1. BaNI (P4/nmm), La on Ba's site: ML-HSE06 (remark: further charges may be stable) (0/+) CTL above the VBM 2.63 eV
2. Be₂TiO₄ (Pnma, No. 62), Ti_Be center: ML-r²SCAN with HSE06 band edges (remark: further charges may be stable) (0/+) CTL above the VBM 4.51 eV
3. Sr₄Zn₄Sn₁₉ (I4̄3m, No. 217), Hᵢ center: ML-r²SCAN with HSE06 band edges (remark: further charges may be stable) (0/+) CTL above the VBM 0.51 eV
4. HgIn₄P₄S (R3m, No. 160), V_S center: ML-DD-RSH-CAM (remark: further charges may be stable) (0/+) CTL above the VBM 0.62 eV
5. Ca₂₄Mg₇PtO₃₂ (Fmmm, No. 69), Si_Mg center: ML-DD-RSH-CAM (remark: further charges may be stable) (0/+) CTL above the VBM 3.88 eV
6. SrCa7Sc7GaB16S44 (P-1), B vacancy: ML-r²SCAN with HSE06 band edges (remark: further charges may be stable) (0/+) CTL above the VBM 1.16 eV
7. KCoMnTe₂ (Cc, No. 9), Coᵢ center: ML-HSE06 (remark: further charges may be stable) (0/+) CTL above the VBM 0.95 eV
8. Sc3GaTe6 (Cmc21), Hf on Sc's site: ML-HSE06 (remark: further charges may be stable) (0/+) CTL above the VBM 1.10 eV
9. full-Heusler Fe₂TiSi, P_Si center: ML-r²SCAN with HSE06 band edges (remark: further charges may be stable) (0/+) CTL above the VBM 1.80 eV
10. SrNbVO₆ (P1̄, No. 2), Cl_O center: ML-HSE06 (remark: further charges may be stable) (0/+) CTL above the VBM 2.69 eV
11. CdZnTe₂ (P3m1, No. 156), Cdᵢ center: ML-r²SCAN+rVV10 with HSE06 band edges (remark: further charges may be stable) (0/+) CTL above the VBM 1.16 eV
12. ZnSnO₃ (zinc metastannate) (R3̄, No. 148), F_O center: ML-r²SCAN with HSE06 band edges (remark: further charges may be stable) (0/+) CTL above the VBM 3.34 eV
13. In₂GaCoBi₂O₉ (Amm2, No. 38), V_O center: ML-r²SCAN with HSE06 band edges (remark: further charges may be stable) (0/+) CTL above the VBM 2.50 eV
14. Ba₂P₂TeO₉ (P1̄, No. 2), C_O center: ML-r²SCAN with HSE06 band edges (remark: further charges may be stable) (0/+) CTL above the VBM 2.66 eV
15. Ca₃Al₂F₁₂ (Pnnm, No. 58), Fᵢ center: ML-HSE06 (remark: further charges may be stable) (0/+) CTL above the VBM 0.77 eV
16. IrSiS (P2₁/c, No. 14), Cl_S center: ML-r²SCAN with HSE06 band edges (remark: further charges may be stable) (0/+) CTL above the VBM 1.53 eV
17. NaLaGa₄S₈ (Fddd, No. 70), Rh_Ga center: ML-HSE06 (remark: further charges may be stable) (0/+) CTL above the VBM 0.73 eV
18. LiVO₃ (lithium metavanadate) (R3̄, No. 148), vanadium-on-Li antisite defect: ML-r²SCAN with HSE06 band edges (remark: further charges may be stable) (0/+) CTL above the VBM 3.48 eV
19. low-barium disilicate, Cl_O center: ML-HSE06 (remark: further charges may be stable) (0/+) CTL above the VBM 5.06 eV
20. AlN (aluminum nitride) (P6₃mc, No. 186), Mo_N center: ML-HSE06 (remark: further charges may be stable) (0/+) CTL above the VBM 3.10 eV
21. CdZnHfS₄ (Imma, No. 74), Hf_Cd center: ML-HSE06 (remark: further charges may be stable) (0/+) CTL above the VBM 1.69 eV
22. LuTaO₄ (lutetium tantalate) (I4₁/a, No. 88), Lu_Ta center: ML-HSE06 (remark: further charges may be stable) (0/+) CTL above the VBM 0.88 eV
23. Mg₂Cd₃Se₅ (I4̄m2, No. 119), In_Cd center: ML-DD-RSH-CAM (remark: further charges may be stable) (0/+) CTL above the VBM 2.87 eV
24. InGa₇As₈ (F4̄3m, No. 216), Ge_Ga center: ML-r²SCAN with HSE06 band edges (remark: further charges may be stable) (0/+) CTL above the VBM 1.03 eV
25. CdGeN₂ (cadmium germanium nitride) (Pna2₁, No. 33), Hᵢ center: ML-DD-RSH-CAM (remark: further charges may be stable) (0/+) CTL above the VBM 2.55 eV
26. Zn₅SeS₄ (I4̄m2, No. 119), Al_Zn center: ML-HSE06 (remark: further charges may be stable) (0/+) CTL above the VBM 3.06 eV
27. MgHfSe₃ (R3̄, No. 148), Ca_Mg center: ML-r²SCAN with HSE06 band edges (remark: further charges may be stable) (0/+) CTL above the VBM 0.01 eV
28. ZnSi2O5 (P-1), interstitial Zn: ML-HSE06 (remark: further charges may be stable) (0/+) CTL above the VBM 4.55 eV
29. MgZnF₄ (C2/m, No. 12), S_F center: ML-HSE06 (remark: further charges may be stable) (0/+) CTL above the VBM 2.62 eV
30. Cu₂CdGeTeSe₃ (Cm, No. 8), Mg_Cu center: ML-r²SCAN+rVV10 with HSE06 band edges (remark: further charges may be stable) (0/+) CTL above the VBM 0.76 eV
31. Ba3MgPtS6 (R-3c), S vacancy: ML-DD-RSH-CAM (remark: further charges may be stable) (0/+) CTL above the VBM 1.24 eV
32. Li₁₃Zn₄N₇ (R3̄m, No. 166), Gd_Li center: ML-HSE06 (remark: further charges may be stable; 4f levels left out) (0/+) CTL above the VBM 1.88 eV